{"compound": "C8H10N2OS", "space_group": "P-1, no. 2", "method": "ML-r2SCAN+rVV10", "predicted bandgap energy [eV]": 3.09}
{"compound": "Ba2Ca4TiSbAs4", "space_group": "Ibam, no. 72", "method": "ML-r2SCAN+rVV10", "predicted bandgap energy [eV]": 0.00}
{"compound": "sodium zinc tin selenide (Na2ZnSnSe4)", "space_group": "I-42m, no. 121", "method": "ML-DFT-r2SCAN", "shear modulus [GPa]": 12.8}
{"compound": "Cd2PCl2", "space_group": "P21/c, no. 14", "system": "O_Cl defect, in the growth environment that most promotes this defect", "method": "ML-r2SCAN+rVV10 with HSE06 band edges", "remark": "further charges may be stable", "E_form (E_F at midgap) [eV]": 0.63}
{"compound": "CeO(OH)", "space_group": "Pmn21, no. 31", "system": "evaluated at temperature T = 300 K", "method": "ML-DFT-r2SCAN", "lattice thermal conductivity without isotope scattering [W/(m·K)]": 4.9}
{"compound": "zirconium osmium fluoride (Zr3OsF)", "space_group": "Cmcm, no. 63", "system": "(130) facet", "method": "ML-DFT-r2SCAN", "work function Φ [eV]": 3.79}
{"compound": "fergusonite TmNbO4", "method": "ML-DFT-r2SCAN", "conduction-band effective mass [mₑ]": 2.06}
{"compound": "YGe on diamond(001)", "method": "ML-DFT-r2SCAN", "interfacial energy per unit area (γ_int) [J/m2]": 3.62}
{"compound": "RbKPbSnBr2Cl4", "space_group": "P-1", "method": "ML-r2SCAN+rVV10", "conduction-band effective mass [mₑ]": 0.48}
{"compound": "ordered K1.2Rb0.8LuIrO6", "space_group": "Cmcm, no. 63", "method": "ML-DFT-HSE06", "predicted bandgap energy [eV]": 0.40}
{"compound": "Ni", "space_group": "Pm-3n, no. 223", "system": "isolated Zn solute atom", "method": "ML-DFT-r2SCAN", "solution energy E_sol (elemental solute reference) [eV]": -0.39}
{"compound": "I41/amd YSi2(001) on Fm-3m KF(100)", "method": "ML-r2SCAN+rVV10", "remark": "this method failed a lab check", "work of separation per unit area [J/m2]": 0.33}